Be$_2$PdBr$_6$ (C2/m) | ML-r2SCAN | electronic permittivity by r2SCAN 3.62
Mg$_4$TeSe$_3$ (P-43m) | ML-HSEsol | predicted band gap 3.07 eV